Learned estimates of DFT results for known or invented materials (not simulated directly)

ML-r2SCAN meta-GGA gives the Mo-Mn-Pd compound MoMnPd₂ (space group P4/mmm) an elastic stiffness constant C12 of 87 GPa. ML-r2SCAN+rVV10 predicts that the cadmium gallium telluride CdGaTe₂ (space group R3̄m) has an elastic stiffness constant C12 of 37 GPa. ML-r2SCAN+U gives the praseodymium bismuth sulfide PrBiS₃ (space group Pnma) an elastic stiffness constant C12 of 41 GPa. ML-r2SCAN+rVV10 and r2SCAN gives the cadmium zinc telluride Cd₂ZnTe₃ (space group Cmc2₁) an elastic stiffness constant C12 of 37 GPa. ML-r2SCAN meta-GGA predicts that BaCaGe2Pd (space group P312) has an elastic stiffness constant C12 of 38 GPa. ML-r2SCAN meta-GGA predicts that the thulium cobalt silicide TmCo₂Si₂ (space group I4/mmm) has an elastic stiffness constant C12 of 108 GPa. ML-r2SCAN meta-GGA gives the sodium cadmium arsenide NaCd₄As₃ (space group R3̄m) an elastic stiffness constant C12 of 36 GPa. ML-r2SCAN meta-GGA predicts that Ga2Fe8NiPd14 (space group Fm-3m) has an elastic stiffness constant C12 of 158 GPa. ML-r2SCAN meta-GGA predicts that YRu2 (space group P63/mmc) has an elastic stiffness constant C12 of 167 GPa. ML-r2SCAN meta-GGA gives Pr₂SbS₅ (space group Pnma) an elastic stiffness constant C12 of 42 GPa. ML-r2SCAN meta-GGA gives the praseodymium copper germanide PrCuGe₂ (space group Cmcm) an elastic stiffness constant C12 of 62 GPa. ML-r2SCAN meta-GGA gives Bi2Se2(BSe3) (space group Cmc21) an elastic stiffness constant C12 of 20 GPa. ML-r2SCAN meta-GGA gives Y2Zn17 (space group R-3m) an elastic stiffness constant C12 of 57 GPa. ML-r2SCAN meta-GGA predicts that InAl6 (space group P4/nbm) has an elastic stiffness constant C12 of 54 GPa. ML-r2SCAN meta-GGA predicts that the La-Al compound La₄Al (space group I4/m) has an elastic stiffness constant C12 of 22 GPa. ML-r2SCAN meta-GGA gives SrZr₃ZnIn₆Co₃ (space group Pmm2) an elastic stiffness constant C12 of 49 GPa. ML-r2SCAN meta-GGA gives the bismuth chromium platinum arsenide Bi₂CrPt₃As₄ (space group P4₁) an elastic stiffness constant C12 of 80 GPa. ML-r2SCAN meta-GGA predicts that BaTb₃Mn₄Si₂Ge₄ (space group P1) has an elastic stiffness constant C12 of 39 GPa. ML-r2SCAN meta-GGA predicts that Cr3NiSn4Au6 (space group Pmm2) has an elastic stiffness constant C12 of 83 GPa. ML-r2SCAN meta-GGA predicts that Ta₂CAs (space group P6₃/mmc) has an elastic stiffness constant C12 of 129 GPa. ML-r2SCAN+U predicts that CdCr2TiO6 (space group R3) has an elastic stiffness constant C12 of 165 GPa. ML-r2SCAN meta-GGA predicts that Rb2PS4 (space group P2/m) has an elastic stiffness constant C12 of 9 GPa. ML-r2SCAN meta-GGA predicts that the manganese indium gallium silicide Mn₅InGa₈Si (space group I4/mcm) has an elastic stiffness constant C12 of 45 GPa. ML-r2SCAN meta-GGA predicts that SrPd4Al (space group Cmmm) has an elastic stiffness constant C12 of 78 GPa.